According to ML-r2SCAN+rVV10, the tetragonal BaO$_2$(001)/tetragonal CdZnTe$_2$(100) [zincblende (110)] interface has an interface dipole potential step ΔV of -0.50 eV.
According to ML-r2SCAN+rVV10, the monoclinic LuNbO$_4$(010)/rhombohedral SrCeN$_2$(10-14) interface has an interface dipole potential step ΔV of 1.94 eV.
According to ML-r2SCAN+rVV10, P2/c InNbO4(110) on R-3m KNdS2(10-14) has an interface dipole potential step ΔV of 0.71 eV.
At the ML-r2SCAN+rVV10 level, Pm-3m TmAu(100) on P-62m SrAs(10-10) shows an interface dipole potential step ΔV of 1.12 eV.
According to ML-r2SCAN+rVV10, the hexagonal Nb$_4$AlC$_3$(0001)/tetragonal CuGaS$_2$(101) interface has an interface dipole potential step ΔV of -0.28 eV.
At the ML-r2SCAN+rVV10 level, Pnma Bi2S3(100) on Cmcm BaZnOS(010) shows an interface dipole potential step ΔV of 0.02 eV.
At the ML-r2SCAN+rVV10 level, the cubic ScPd$_3$(100)/orthorhombic ScAlO$_3$(100) interface shows an interface dipole potential step ΔV of 0.63 eV.
At the ML-r2SCAN+rVV10 level, the cubic Ta$_3$Al$_2$C(100)/cubic C(110) interface shows an interface dipole potential step ΔV of -1.67 eV.
According to ML-r2SCAN+rVV10, the monoclinic TaSe$_3$(10-1)/rhombohedral Sb$_2$Te$_3$(0001) interface has an interface dipole potential step ΔV of 0.36 eV.
According to ML-r2SCAN+rVV10, the cubic SrHg(110)/hexagonal Li$_3$P(10-10) interface has an interface dipole potential step ΔV of 0.89 eV.
According to ML-r2SCAN+rVV10, the cubic SrF$_2$(110)/tetragonal AgGaSe$_2$(101) interface, lattice match 2 has an interface dipole potential step ΔV of -1.36 eV.
According to ML-r2SCAN+rVV10, Fm-3m Co2FeAl(110) on Pnma WO3(100) has an interface dipole potential step ΔV of -1.49 eV.
According to ML-r2SCAN+rVV10, Pnnm InS(100) on Fm-3m HgF2(110) has an interface dipole potential step ΔV of 0.54 eV.
According to ML-r2SCAN+rVV10, the cubic NaF(100)/cubic Sc$_2$O$_3$(100) interface, lattice match 2 has an interface dipole potential step ΔV of -0.92 eV.
According to ML-r2SCAN+rVV10, the monoclinic HfSe$_3$(10-1)/cubic CdS(110) interface has an interface dipole potential step ΔV of -0.04 eV.
At the ML-r2SCAN+rVV10 level, the 4H SiC(10-10)/orthorhombic Te$_2$SO$_7$(010) interface shows an interface dipole potential step ΔV of -0.42 eV.
At the ML-r2SCAN+rVV10 level, the tetragonal HfH$_2$(101)/orthorhombic Ba$_2$PdF$_6$(100) interface shows an interface dipole potential step ΔV of -0.73 eV.
At the ML-r2SCAN+rVV10 level, R-3m Tl2O(0001) on P63/mmc MoS2(0001) shows an interface dipole potential step ΔV of -0.27 eV.
At the ML-r2SCAN+rVV10 level, the monoclinic La$_2$Si$_2$O$_7$(011)/cubic RuSi(100) interface shows an interface dipole potential step ΔV of -2.63 eV.
According to ML-r2SCAN+rVV10, the hexagonal BN(0001)/antiperovskite K$_3$OI(100) interface has an interface dipole potential step ΔV of 0.51 eV.
According to ML-r2SCAN+rVV10, the rhombohedral RbNdS$_2$(0001)/hexagonal Ba$_4$Ta$_2$O$_9$(0001) interface has an interface dipole potential step ΔV of -0.63 eV.
According to ML-r2SCAN+rVV10, the cubic BaTe(100)/monoclinic SrNb$_2$O$_6$(010) interface has an interface dipole potential step ΔV of -0.08 eV.
At the ML-r2SCAN+rVV10 level, the orthorhombic SrBi$_2$Ta$_2$O$_9$(100)/orthorhombic Si$_2$N$_2$O(110) interface shows an interface dipole potential step ΔV of 0.04 eV.
At the ML-r2SCAN+rVV10 level, R3m KBrO3(11-20) on Ama2 Sr2SnS4(010), fit 2 shows an interface dipole potential step ΔV of -0.11 eV.
According to ML-r2SCAN+rVV10, the hexagonal BeO(10-10)/cubic Si(110) interface has an interface dipole potential step ΔV of -1.25 eV.
According to ML-r2SCAN+rVV10, Im-3m Nb(110) on P-3m1 ZrSe2(0001) has an interface dipole potential step ΔV of -0.54 eV.
At the ML-r2SCAN+rVV10 level, the cubic Cs$_2$TeCl$_6$(111)/antifluorite Li$_2$O(111) interface shows an interface dipole potential step ΔV of -0.05 eV.
According to ML-r2SCAN+rVV10, the tetragonal BaWO$_4$(001)/rhombohedral Ba$_2$PCl(10-14) interface has an interface dipole potential step ΔV of 0.38 eV.
According to ML-r2SCAN+rVV10, P-3m1 Nd2O3(0001) on I-42m Zr3GeO8(101) has an interface dipole potential step ΔV of -0.17 eV.
According to ML-r2SCAN+rVV10, Pmc21 AlInN2(110) [wurtzite (10-10)] on P4/nmm BaHCl(101) has an interface dipole potential step ΔV of 0.42 eV.
At the ML-r2SCAN+rVV10 level, the pyrite-type PdSb$_2$(100)/rock-salt TmN(100) interface shows an interface dipole potential step ΔV of 1.41 eV.
According to ML-r2SCAN+rVV10, the tetragonal FePt(001)/tetragonal Cu$_2$ZnSnSe$_4$(100) interface has an interface dipole potential step ΔV of -0.43 eV.